{"formula": "Ga4GeSb2Te", "sg": "I-42m", "xc": "ML-r2SCAN", "κL (avg., isotopically pure, 300 K, r2SCAN-BTE) [W m⁻¹ K⁻¹]": 13.5}
{"formula": "Cs2Zn3SnSe6", "sg": "C2/c", "case": "temperature: 300", "xc": "ML-r²SCAN+rVV10", "κL (avg., isotopically pure, 300 K, r2SCAN-BTE) [W m⁻¹ K⁻¹]": 0.52}
{"formula": "ZnAl2O4 (zinc aluminate)", "sg": "P2_1/m", "case": "temperature: 300", "xc": "ML-r2SCAN", "κL (avg., isotopically pure, 300 K, r2SCAN-BTE) [W m⁻¹ K⁻¹]": 13.0}
{"formula": "TlFe2Cu9P4O22", "sg": "P6_3mc", "case": "at a temperature of 300 K", "xc": "ML-r²SCAN+U", "κL (isotopically pure) [W m⁻¹ K⁻¹]": 1.26}
{"formula": "Ba8V8Sn9O42", "sg": "Pmna", "case": "at 300 K", "xc": "ML-r²SCAN+U", "κL (isotopically pure) [W m⁻¹ K⁻¹]": 2.32}
{"formula": "CS", "sg": "P213", "case": "temperature: 300", "xc": "ML-r²SCAN+rVV10", "κL (avg., isotopically pure, 300 K, r2SCAN-BTE) [W m⁻¹ K⁻¹]": 2.43}
{"formula": "NaCuAsO4", "sg": "I-4", "case": "at a temperature of 300 K", "xc": "ML-r2SCAN", "κL (isotopically pure) [W m⁻¹ K⁻¹]": 2.97}
{"formula": "Ra3Cu2H8", "sg": "R-3m", "case": "at a temperature of 300 K", "xc": "ML-r2SCAN", "κL (isotopically pure) [W m⁻¹ K⁻¹]": 2.52}